{"compound": "Cs2ReI2Cl4", "space_group": "I4/mmm", "method": "ML-r²SCAN+rVV10", "hole eff. mass (ab plane) [mₑ]": 2.99}
{"compound": "K₇O₂ClBr₂", "space_group": "I4/mmm, #139", "method": "ML-r²SCAN+rVV10", "hole eff. mass (ab plane) [mₑ]": 1.17}
{"compound": "Ba₃InTe₄Br", "space_group": "I4/mcm, #140", "method": "ML-r²SCAN+rVV10", "hole eff. mass (ab plane) [mₑ]": 0.78}
{"compound": "InBSe₂", "space_group": "R3̄m, #166", "method": "ML-r²SCAN", "hole eff. mass (ab plane) [mₑ]": 0.67}
{"compound": "Sr₂PoO", "space_group": "P4/nmm, #129", "method": "ML-r²SCAN+rVV10", "hole eff. mass (ab plane) [mₑ]": 0.66}
{"compound": "K₂OsO₄", "space_group": "P6̄2m, #189", "method": "ML-r²SCAN", "hole eff. mass (ab plane) [mₑ]": 25.2}
{"compound": "TaUO₄", "space_group": "I4₁/amd, #141", "method": "ML-r²SCAN+U", "hole eff. mass (ab plane) [mₑ]": 5.7}
{"compound": "SrGd₂PtO₅", "space_group": "P4/mbm, #127", "method": "ML-r²SCAN", "hole eff. mass (ab plane) [mₑ]": 3.4}
{"compound": "K₄HgI₄", "space_group": "I4/m, #87", "method": "ML-r²SCAN+rVV10", "hole eff. mass (ab plane) [mₑ]": 7.0}
{"compound": "Rb₂Pb(SeO₃)₂", "space_group": "R3̄m, #166", "method": "ML-r²SCAN", "hole eff. mass (ab plane) [mₑ]": 2.80}
{"compound": "Sr₂SeO₅", "space_group": "I4mm, #107", "method": "ML-r²SCAN", "hole eff. mass (ab plane) [mₑ]": 1.63}
{"compound": "NiAl₂SnO₆", "space_group": "R3, #146", "method": "ML-r²SCAN", "hole eff. mass (ab plane) [mₑ]": 9.5}